crystal  method  remark  bond length (mean) [angstrom]
amorphous Ge72Ga17Ta11 oxide  ML-r²SCAN+rVV10  a learned potential made the glass  1.798
a-Te-S-Sc-Si (31 at.% S, 28 at.% Sc and 6 at.% Si, balance Te)  ML-r²SCAN+rVV10  a learned potential made the glass  2.527
amorphous zirconium tungsten oxide (W/(Zr+W) = 0.43)  ML-r²SCAN+rVV10  a learned potential made the glass  2.018
amorphous yttrium potassium zirconium oxide (K/(Y+K+Zr) = 0.26, Zr/(Y+K+Zr) = 0.23)  ML-r²SCAN+rVV10  a learned potential made the glass  2.379